According to ML-DFT-r2SCAN, the ReCoIr6 (001) surface (space group #123) has a γ_surf of 2.93 J/m^2.